{"formula": "NbPd3 on top of O-terminated diamond(001)", "xc": "ML-r²SCAN with HSE06 band edges", "remark": "this method failed a lab check", "electron barrier height [eV]": 3.1}
{"formula": "SnP3 on top of InGaP2(110)", "xc": "ML-r²SCAN with HSE06 band edges", "remark": "this method failed a lab check", "electron barrier height [eV]": 0.8}
{"formula": "CuTe on top of β-Ga2O3(100)", "xc": "ML-r²SCAN with HSE06 band edges", "remark": "this method failed a lab check", "electron barrier height [eV]": 1.0}
{"formula": "C49-TiSi2 on top of AlGaN2(0001)", "xc": "ML-r²SCAN with HSE06 band edges", "remark": "this method failed a lab check", "electron barrier height [eV]": 1.3}
{"formula": "ZrPd3 on top of Ge(110)", "xc": "ML-r²SCAN with HSE06 band edges", "remark": "this method failed a lab check", "electron barrier height [eV]": 0.5}
{"formula": "ScAu on top of β-Ga2O3(001)", "xc": "ML-r²SCAN with HSE06 band edges", "remark": "this method failed a lab check", "electron barrier height [eV]": -0.1}
{"formula": "V2AlC on top of InGaP2(001)", "xc": "ML-r²SCAN with HSE06 band edges", "remark": "this method failed a lab check", "electron barrier height [eV]": 0.7}
{"formula": "VGe2 on top of Si(110), with W segregation", "xc": "ML-r²SCAN with HSE06 band edges", "remark": "this method failed a lab check", "electron barrier height [eV]": 0.5}
{"formula": "ZrIr2 on top of Si(001), with Sc segregation", "xc": "ML-r²SCAN with HSE06 band edges", "remark": "this method failed a lab check", "electron barrier height [eV]": 0.5}
{"formula": "ScAg4 on GaN(000-1)", "xc": "ML-r²SCAN with HSE06 band edges", "remark": "this method failed a lab check", "electron barrier height [eV]": 0.7}
{"formula": "PtSn on Ge(001)", "xc": "ML-r²SCAN with HSE06 band edges", "remark": "this method failed a lab check", "electron barrier height [eV]": 0.7}
{"formula": "Hf2Au on top of O-terminated diamond(001)", "xc": "ML-r²SCAN with HSE06 band edges", "remark": "this method failed a lab check", "electron barrier height [eV]": 3.1}